At the ML-r2SCAN meta-GGA level, trigonal CaMg6V9Ag2 in P-3m1 shows a minimum plasma energy ħω_p of 1.35 eV. According to ML-r2SCAN meta-GGA, orthorhombic W3Mo5 in Cmmm has a minimum plasma energy ħω_p of 7.52 eV. At the ML-r2SCAN meta-GGA level, monoclinic ScCo3P2 in C2/m shows a minimum plasma energy ħω_p of 1.21 eV. According to ML-r2SCAN meta-GGA, monoclinic VRh2Ir8 in C2/m has a minimum plasma energy ħω_p of 4.48 eV. At the ML-r2SCAN meta-GGA level, orthorhombic LaGa in Pnma shows a minimum plasma energy ħω_p of 1.73 eV. At the ML-r2SCAN meta-GGA level, monoclinic SmGa2 in P21/c shows a minimum plasma energy ħω_p of 2.60 eV. According to ML-r2SCAN meta-GGA, trigonal Ag7Pd2Zn in P3m1 has a minimum plasma energy ħω_p of 6.33 eV. According to ML-r2SCAN meta-GGA, orthorhombic Sr2Ag4Si5 in Fmmm has a minimum plasma energy ħω_p of 2.81 eV.